Estimated by a model fitted to DFT

[estimated r²SCAN+rVV10] orthorhombic CuSe2(001)/cubic HfO2(110) interface (remark: this method failed a lab check: work of separation): work of separation = 0.57 J/m²
[estimated r²SCAN+rVV10] cubic ThN(110)/zinc-blende BN(110) interface (remark: this method failed a lab check: work of separation): work of separation = 2.09 J/m²
[estimated r²SCAN+rVV10] Mo(110) on TiAl-ended Ti3AlC(001) (antiperovskite structure) (remark: this method has passed no lab check, and failed one on pairs that react): work of separation = 3.86 J/m²
[estimated r²SCAN+rVV10] Cc Cu2SnS3(010) on I-42d CuGaSe2(110): work of separation = 1.26 J/m²
[estimated r²SCAN+rVV10] hexagonal HfB2(0001)/orthorhombic MoGe2(100) interface: work of separation = 4.17 J/m²
[estimated r²SCAN+rVV10] cubic CoCr2O4(100)/tetragonal AgGaS2(101) interface: work of separation = 1.47 J/m²
[estimated r²SCAN+rVV10] full-Heusler Co2FeAl(111)/cubic K2O(111) interface (remark: this method failed a lab check: work of separation): work of separation = 0.49 J/m²
[estimated r²SCAN+rVV10] cubic TmAu(111)/ε-GaSe(0001) interface (remark: this method failed a lab check: work of separation): work of separation = 1.09 J/m²
[estimated r²SCAN+rVV10] face-centered cubic Pb(100)/cubic PtAl(100) interface: work of separation = 1.71 J/m²
[estimated r²SCAN+rVV10] ε-Ni3N(0001)/cubic MgSe(100) interface (remark: this method failed a lab check: work of separation): work of separation = 1.61 J/m²
[estimated r²SCAN+rVV10] rhombohedral Ti5Al2C3(0001)/orthorhombic FeAl6(001) interface: work of separation = 3.57 J/m²
[estimated r²SCAN+rVV10] orthorhombic NdBO3(101)/HfO2(001) (Pbca) interface: work of separation = 1.73 J/m²
[estimated r²SCAN+rVV10] kesterite-type Cu2ZnSnS4(001)/cubic Cu3NbSe4(100) interface: work of separation = 1.16 J/m²
[estimated r²SCAN+rVV10] NaCl-type TbAs(100)/tetragonal BaWO4(001) interface (remark: this method failed a lab check: work of separation): work of separation = 0.85 J/m²
[estimated r²SCAN+rVV10] P3121 IrGe4(10-11) on I-4 Ni3P(100): work of separation = 2.52 J/m²
[estimated r²SCAN+rVV10] fcc Cu(110)/orthorhombic CuSe2(010) interface: work of separation = 2.14 J/m²